# Output of a DFT surrogate for real and hypothetical materials (not calculations)

[ML-r2SCAN+rVV10 with HSE06 band edges] YGe3(001) (Cmcm) on a Ge(111) (Fd-3m) substrate, lattice match 3 (remark: this method failed a lab check): electron barrier = 0.64 eV
[ML-r2SCAN+rVV10 with HSE06 band edges] TiRu(100) (Pm-3m) on a Ba4As2O(101) (I4/mmm) substrate (remark: this method failed a lab check): electron barrier = -0.04 eV
[ML-r2SCAN+rVV10 with HSE06 band edges] Al(100) (Fm-3m) on a Ba2BiSbO6(11-20) (R-3) substrate (remark: this method failed a lab check): electron barrier = 0.65 eV
[ML-r2SCAN+rVV10 with HSE06 band edges] Mo3Ge(100) (Pm-3n) on an YAlO3(100) (Pnma) substrate (remark: this method failed a lab check): electron barrier = 2.87 eV
[ML-r2SCAN+rVV10 with HSE06 band edges] Fm-3m Ni(100) on Fm-3m MgO(100) (remark: this method failed a lab check): electron barrier = 3.22 eV
[ML-r2SCAN+rVV10 with HSE06 band edges] RuO2(100) (P42/mnm) on a ZnAs(010) (Pbca) substrate (remark: this method failed a lab check): electron barrier = 0.90 eV
[ML-r2SCAN+rVV10 with HSE06 band edges] NbB2(10-11) (P6/mmm) on an As2Se3(010) (P21/c) substrate (remark: this method failed a lab check): electron barrier = 1.08 eV
[ML-r2SCAN+rVV10 with HSE06 band edges] RuAl(111) (Pm-3m) on a NaF(100) (Fm-3m) substrate (remark: this method failed a lab check): electron barrier = 2.95 eV
[ML-r2SCAN+rVV10 with HSE06 band edges] Ta(110) (Im-3m) on a La2SiO5(100) (P21/c) substrate (remark: this method failed a lab check): electron barrier = 1.67 eV
[ML-r2SCAN+rVV10 with HSE06 band edges] Fm-3m Ca(100) on P-4m2 Si3Ge(110) [diamond structure (100)], fit 2 (remark: this method failed a lab check): electron barrier = 0.29 eV
[ML-r2SCAN+rVV10 with HSE06 band edges] Ag(110) (Fm-3m) on a SrSnO3(001) (Pnma) substrate (remark: this method failed a lab check): electron barrier = 0.58 eV
[ML-r2SCAN+rVV10 with HSE06 band edges] Pm-3m TmMg(110) on P3221 SiO2(10-10) (remark: this method failed a lab check; 4f levels left out): electron barrier = 2.46 eV
[ML-r2SCAN+rVV10 with HSE06 band edges] PtGe(001) (Pnma) on a BiNbO4(010) (Pnna) substrate (remark: this method failed a lab check): electron barrier = 1.35 eV
[ML-r2SCAN+rVV10 with HSE06 band edges] MoP(10-10) (P-6m2) on a Si(111) (Fd-3m) substrate (remark: this method failed a lab check): electron barrier = 0.49 eV
[ML-r2SCAN+rVV10 with HSE06 band edges] Fm-3m Rh(111) on P63/mmc MoS2(0001) (remark: this method failed a lab check): electron barrier = 0.69 eV
[ML-r2SCAN+rVV10 with HSE06 band edges] P-62m Pd2Ge(10-10) on Pnna GeAsSe(001) (remark: this method failed a lab check): electron barrier = 0.83 eV
[ML-r2SCAN+rVV10 with HSE06 band edges] Cu6Sn5(100) (C2/c) on a RuSi(100) (P213) substrate (remark: this method failed a lab check): electron barrier = 0.40 eV
[ML-r2SCAN+rVV10 with HSE06 band edges] RuB2(001) (Pmmn) on a ZnS(100) (F-43m) substrate (remark: this method failed a lab check): electron barrier = 1.62 eV
[ML-r2SCAN+rVV10 with HSE06 band edges] TiAl3(101) (I4/mmm) on a CdSe(10-10) (P63mc) substrate (remark: this method failed a lab check): electron barrier = -0.11 eV
[ML-r2SCAN+rVV10 with HSE06 band edges] P-62m Pd2Si(10-10) on Pn-3m SiC2N4(110) (remark: this method failed a lab check): electron barrier = 3.14 eV
[ML-r2SCAN+rVV10 with HSE06 band edges] Mo(110) (Im-3m) on a NiWO4(120) (P2/c) substrate (remark: this method failed a lab check): electron barrier = 0.75 eV
[ML-r2SCAN+rVV10 with HSE06 band edges] Fe(111) (Im-3m) on a KMgF3(100) (Pm-3m) substrate (remark: this method failed a lab check): electron barrier = 3.42 eV
[ML-r2SCAN+rVV10 with HSE06 band edges] Cmcm NiB(110) on Fm-3m NiO(100) (remark: this method failed a lab check): electron barrier = 2.58 eV
[ML-r2SCAN+rVV10 with HSE06 band edges] TaB2(10-11) (P6/mmm) on a KNbO3(010) (Amm2) substrate (remark: this method failed a lab check): electron barrier = -0.18 eV
[ML-r2SCAN+rVV10 with HSE06 band edges] Cmcm NbB(010) on P63mc MgTe(10-10), fit 2 (remark: this method failed a lab check): electron barrier = 1.21 eV
[ML-r2SCAN+rVV10 with HSE06 band edges] Ti2AlC(0001) (P63/mmc) on a Nd2SiO5(10-1) (P21/c) substrate (remark: this method failed a lab check; 4f levels left out): electron barrier = 1.48 eV
[ML-r2SCAN+rVV10 with HSE06 band edges] Pm-3m TbZn(110) on I4/mmm Ba2ZnN2(001) (remark: this method failed a lab check; 4f levels left out): electron barrier = 0.22 eV
[ML-r2SCAN+rVV10 with HSE06 band edges] VNi3(001) (I4/mmm) on a Fe2O3(01-12) (R-3c) substrate (remark: this method failed a lab check): electron barrier = 1.11 eV
[ML-r2SCAN+rVV10 with HSE06 band edges] PtSn(10-10) (P63/mmc) on a CdS(111)A (F-43m) substrate (remark: this method failed a lab check): electron barrier = 0.42 eV
[ML-r2SCAN+rVV10 with HSE06 band edges] HfRu(110) (Pm-3m) on a KPrS2(10-14) (R-3m) substrate (remark: this method failed a lab check; 4f levels left out): electron barrier = 0.33 eV
[ML-r2SCAN+rVV10 with HSE06 band edges] In(101) (I4/mmm) on a Nd2O2S(0001) (P-3m1) substrate (remark: this method failed a lab check; 4f levels left out): electron barrier = 1.22 eV
[ML-r2SCAN+rVV10 with HSE06 band edges] Pm(0001) (P63/mmc) on a SiO2(01-11) (P3221) substrate (remark: this method failed a lab check; 4f levels left out): electron barrier = 2.19 eV